The following values are all machine-learning estimates of the named functional's results, rather than calculations or measurements. Some random noise has been added.

Note on MgTiO3(10-14) covered first with 12.0 N atoms per square nanometre and then with Ni(001) (remark: not checked against measurements): work of separation with ML-r2SCAN meta-GGA is about 0.3 J/m2.
With exchange and correlation described by ML-HSE06 hybrid DFT, the trapping energy (energy released when the neutral cluster binds one more neutral interstitial) for a single Cr interstitial trapped by a dopant-vacancy complex of composition C2V in diamond-cubic Ge (Fd-3m) is 4.6 eV.
According to ML-HSE06 hybrid DFT, the binding energy (positive if they attract) (between neutral defects) for the vanadium interstitial paired with the Zn interstitial in 2H-tungsten diselenide equals 1.0 eV.
The predicted binding energy E$_b$ (neutral pair from neutral constituents, positive means attraction) for a defect pair of a vacancy on the arsenic sublattice and an interstitial molybdenum atom in zinc blende boron arsenide, using ML-HSE06 hybrid DFT, is 4.3 eV.
Applied to the ErPt3 (relaxed from COD 1524324)/SiGe(001) interface with an extra Nb atom between lattice sites (remark: an idealized interface), ML-r2SCAN meta-GGA gives the segregation energy (final minus initial energy as the dopant leaves the semiconductor interior for the best interface site) as about -1.9 eV.
In ML-HSE06 hybrid DFT, the pair binding energy (neutral defects, positive means attraction) associated with a tungsten interstitial defect paired with substitutional cadmium on the germanium site (W_i–Cd_Ge) in zinc-blende SiGe (chemically ordered alloy) is about 1.52 eV.
For the pairing energy (neutral pair from neutral constituents, isolated defects minus complex) for a F atom occupying a Si lattice site complexed with Hf in an interstitial position in zinc-blende Si$_{0.5}$Ge$_{0.5}$ (compositionally ordered alloy), the ML-HSE06 hybrid DFT value is 3.1 eV.
Using ML-r2SCAN meta-GGA, we find that the best-site segregation energy for As on the Si sublattice where IrSn2 meets Si(110) (remark: an idealized interface) is about -0.5 eV.
As for B occupying one Si site at the interface that Si(111) forms with Rh (remark: an idealized interface), the interface segregation energy with ML-r2SCAN meta-GGA comes out at -0.63 eV.
Here the bulk-to-interface segregation energy for Ga occupying one Ge site placed at the ErSi (CrB type)-on-Ge(001) interface (remark: an idealized interface) is given by ML-r2SCAN meta-GGA as -0.8 eV.
The ML-HSE06 hybrid DFT functional places the pairwise binding energy for one Pd atom adsorbed on the sheet and a single F atom replacing Se on neighbouring sites in ML WSe2 (remark: all defects neutral) at about 0.8 eV.
What does ML-HSE06 hybrid DFT give for the binding energy (positive if they attract) (between neutral defects) of the Re-S pair (Re<sub>Zn</sub>–S<sub>i</sub>) in zinc blende ZnTe? 2.8 eV.
If you need the pair binding energy for neutral defects (energy cost of separating the pair) for the complex formed by Nb at an interstitial site and Zr at an interstitial site in ZnTe (zinc telluride), ML-HSE06 hybrid DFT gives 1.5 eV.
Within the ML-HSE06 hybrid DFT approximation, the trapping energy (energy released when the neutral cluster binds one more neutral interstitial) for α-germanium containing interstitial Ag attached to a single Al2V defect takes the value 3.0 eV.
